Estimated by a model fitted to DFT

Task: estimate the ML-estimated r2SCAN+rVV10 result for a Ce(111) coating on ZnO(10−10) (remark: this method failed a lab check: a work of adhesion's change between two substrates).
Answer: work of separation 2 J/m²

Task: estimate the ML-estimated r2SCAN+rVV10 result for MoO2(100) [P4_2/mnm] deposited on Co(0001) [P6_3/mmc].
Answer: work of separation 1.9 J/m²

Q: What does ML-estimated r2SCAN+rVV10 give for RbF(100) [Fm-3m] deposited on Bi2MoO6(100) [Pca2_1]?
A: The work of separation is 0.5 J/m².

Q: What does ML-estimated r2SCAN+rVV10 give for Cmc21 Sr2Nb2O7(010) on Fm-3m BaO(100)?
A: The work of separation is 0.8 J/m².

Q: What does ML-estimated r2SCAN+rVV10 give for Fe3Al2Si4(010) [Cmcm] deposited on Ag(110) [Fm-3m]?
A: The work of separation is 2.3 J/m².

Q: What does ML-estimated r2SCAN+rVV10 give for NiSi2(110) [Fm-3m] deposited on ZrPtGe(100) [Pnma]?
A: The work of separation is 3.4 J/m².

Task: estimate the ML-estimated r2SCAN+rVV10 result for TaC(100) [Fm-3m] deposited on SrTiO3(100) [Pm-3m] (remark: this method failed a lab check: work of separation).
Answer: work of separation 1.4 J/m²

Task: estimate the ML-estimated r2SCAN+rVV10 result for a Cu3Au(111) coating on Al-ended Ti3AlC2(0001) (remark: this method has passed no lab check, and failed one on pairs that react).
Answer: work of separation 3.1 J/m²

Task: estimate the ML-estimated r2SCAN+rVV10 result for Ir(111) [Fm-3m] deposited on PtSn2(111) [Fm-3m].
Answer: work of separation 2.7 J/m²

Task: estimate the ML-estimated r2SCAN+rVV10 result for Rb2S3(110) [Cmc2_1] deposited on Cu2ZnSiS4(010) [Pmn2_1].
Answer: work of separation 0.5 J/m²

Q: What does ML-estimated r2SCAN+rVV10 give for P4/nmm ZrS(001) on Fm-3m LaBi(100)?
A: The work of separation is 0.5 J/m².

Q: What does ML-estimated r2SCAN+rVV10 give for PdCoO2(01-12) [R-3m] deposited on HfS2(0001) [P-3m1] (remark: this method failed a lab check: work of separation)?
A: The work of separation is 0.6 J/m².

Q: What does ML-estimated r2SCAN+rVV10 give for PaIr3(111) [Pm-3m] deposited on Sb2Te3(0001) [R-3m] (remark: this method failed a lab check: work of separation)?
A: The work of separation is 1.8 J/m².

Q: What does ML-estimated r2SCAN+rVV10 give for Pm-3m Ca3PN(100) on Pnma SrCaGe(100)?
A: The work of separation is 1.3 J/m².

Q: What does ML-estimated r2SCAN+rVV10 give for I4/mmm NbGa3(101) on Cmcm TaB(111)?
A: The work of separation is 3.8 J/m².

Q: What does ML-estimated r2SCAN+rVV10 give for Cu(111) [Fm-3m] deposited on Y5Si3(10-10) [P6_3/mcm]?
A: The work of separation is 2.9 J/m².